Estimated by a model fitted to DFT

Within ML-predicted r²SCAN+rVV10, Pt(001) in contact with Ni2Si(100) (remark: this method has passed no lab check, and failed one on pairs that react) is found to have a work of separation of 4.13 J/m².
Within ML-predicted r²SCAN+rVV10, CaGeN2(110) [I-42d] on a Ca2Si(001) [Pnma] substrate is found to have a work of separation of 1.35 J/m².
Within ML-predicted r²SCAN+rVV10, CuAu3(110) [Pm-3m] on a Ni(100) [Fm-3m] substrate is found to have a work of separation of 3.41 J/m².
Nb3Al2C(110) [P4132] on a LiTl(110) [Pm-3m] substrate was studied in ML-predicted r²SCAN+rVV10, where its work of separation equals 1.93 J/m².
CuAu(101) on Li2O(110) (antifluorite structure) was studied in ML-predicted r²SCAN+rVV10 (remark: this method failed a lab check: a work of adhesion's change between two substrates), where its work of separation equals 1.17 J/m².
Within ML-predicted r²SCAN+rVV10, HoHg(111) [Pm-3m] on an InTe(110) [Fm-3m] substrate is found to have a work of separation of 2.04 J/m².
Pnma CaZrO3(100) on R-3m RbLaO2(10-14) was studied in ML-predicted r²SCAN+rVV10, where its work of separation equals 1 J/m².
Within ML-predicted r²SCAN+rVV10, TiNiSn(100) [F-43m] on a Sr2In2O5(100) [Ima2] substrate is found to have a work of separation of 3.66 J/m².
Within ML-predicted r²SCAN+rVV10, Ti2AlC(0001) [P63/mmc] on a SrPd5(10-10) [P6/mmm] substrate is found to have a work of separation of 4.95 J/m².
Within ML-predicted r²SCAN+rVV10, ScB2(0001) [P6/mmm] on a CaZnF4(101) [I41/a] substrate (remark: this method failed a lab check: work of separation) is found to have a work of separation of 2.95 J/m².
Cu2SnTe3(010) [Imm2] on a FePt(100) [P4/mmm] substrate was studied in ML-predicted r²SCAN+rVV10, where its work of separation equals 2.17 J/m².
Within ML-predicted r²SCAN+rVV10, Cs2GeF6(110) [Fm-3m] on an AcOBr(001) [P4/nmm] substrate is found to have a work of separation of 0.33 J/m².
In(101) in contact with Nb2C(01−11) was studied in ML-predicted r²SCAN+rVV10 (remark: this method has passed no lab check, and failed one on pairs that react), where its work of separation equals 2.36 J/m².
Ac(110) [Fm-3m] on a Ca(100) [Fm-3m] substrate was studied in ML-predicted r²SCAN+rVV10, where its work of separation equals 1.17 J/m².
Fm-3m KI(100) on Fm-3m MgSe(100) was studied in ML-predicted r²SCAN+rVV10, where its work of separation equals 0.25 J/m².
Within ML-predicted r²SCAN+rVV10, TaNi2(001) [I4/mmm] on an As2S3(010) [P21/c] substrate (remark: this method failed a lab check: work of separation) is found to have a work of separation of 2.35 J/m².
Within ML-predicted r²SCAN+rVV10, YB2(10-11) [P6/mmm] on a LuIr2(110) [Fd-3m] substrate is found to have a work of separation of 3.5 J/m².
Within ML-predicted r²SCAN+rVV10, Mo5Ge3(110) [I4/mcm] on a NbPd3(101) [I4/mmm] substrate is found to have a work of separation of 4.22 J/m².
Within ML-predicted r²SCAN+rVV10, MoSi2(110) [I4/mmm] on an AlTi4N3(0001) [P63/mmc] substrate is found to have a work of separation of 5.05 J/m².
YbPd(111) [Pm-3m] on a Ti3Al(0001) [P63/mmc] substrate was studied in ML-predicted r²SCAN+rVV10, where its work of separation equals 3.22 J/m².
ThO2(110) [Fm-3m] on a BiAlO3(11-20) [R3c] substrate was studied in ML-predicted r²SCAN+rVV10, where its work of separation equals 1.58 J/m².
Within ML-predicted r²SCAN+rVV10, TiSe(10-10) [P63/mmc] on a NiSi(001) [Pnma] substrate is found to have a work of separation of 1.66 J/m².
Within ML-predicted r²SCAN+rVV10, ThRh3(110) [Pm-3m] on a Ti5Si3(10-10) [P63/mcm] substrate is found to have a work of separation of 5.39 J/m².
I-4 Ti3Ge(110) on P42/mnm MnF2(101) was studied in ML-predicted r²SCAN+rVV10 (remark: this method failed a lab check: work of separation), where its work of separation equals 2.03 J/m².